# Surrogate-model predictions

| Crystal | Symmetry | Case | Method | Result |
|---|---|---|---|---|
| hexagonal Ba3PN | P6_3/mmc | T = 300 K | ML-r2SCAN | lattice thermal conductivity κ_pure of isotopically pure material 1.4 W m-1 K-1 |
| MgAlZnSbAs4 | P-1 | at 300 K | ML-r2SCAN | lattice thermal conductivity κ_pure of isotopically pure material 11 W m-1 K-1 |
| orthorhombic RbSc3O5 | Pnma | - | ML-r2SCAN | Tr(κ_L)/3 of the isotopically pure material at room temperature (BTE, r2SCAN functional) 4 W m-1 K-1 |
| monoclinic Ba3SrSb2O11 | Pm | T = 300 K | ML-r2SCAN | lattice thermal conductivity κ_pure of isotopically pure material 1.0 W m-1 K-1 |
| monoclinic InMoO6 | P2 | T = 300 K | ML-r2SCAN | lattice thermal conductivity κ_pure of isotopically pure material 3 W m-1 K-1 |
| triclinic Cs2KLiHfO4 | P-1 | temperature: 300 | ML-r2SCAN | Tr(κ_L)/3 of the isotopically pure material at room temperature (BTE, r2SCAN functional) 0.7 W m-1 K-1 |
| tetragonal Rb2CdCl2H2 | I4/mmm | T = 300 K | ML-r2SCAN+rVV10 | lattice thermal conductivity κ_pure of isotopically pure material 1.6 W m-1 K-1 |
| cubic LaSc3O6 | Ia-3 | T = 300 K | ML-r2SCAN | lattice thermal conductivity κ_pure of isotopically pure material 4 W m-1 K-1 |